trigonal Fe₂LiCsS₂Br₄(01-11) surface (space group P3₁) | ML-DFT (r2SCAN) | surface energy per unit area 0.14 J m-2
monoclinic V₇NbTe₈(111) surface (space group C2/m) | ML-r2SCAN+rVV10 | surface energy per unit area 0.67 J m-2
Na8InSc7O16 (space group R-3m), (11-20) surface | ML-DFT (r2SCAN) | surface energy per unit area 1.24 J m-2
monoclinic Ga₃PdCu₃(100) surface (space group C2/m) | ML-DFT (r2SCAN) | surface energy per unit area 1.06 J m-2
orthorhombic Ga₂Ge₂S₇(010) surface (space group Cmc2₁) | ML-DFT (r2SCAN) | surface energy per unit area 0.07 J m-2
orthorhombic SnNi₂Rh₂Mn₂Si(001) surface (space group Amm2) | ML-DFT (r2SCAN) | surface energy per unit area 1.59 J m-2
tetragonal Ga₄CuTi₂(110) surface (space group P4/mmm) | ML-DFT (r2SCAN) | surface energy per unit area 1.61 J m-2
Nb2Ga (space group I4/mmm), (001) surface | ML-DFT (r2SCAN) | surface energy per unit area 2.16 J m-2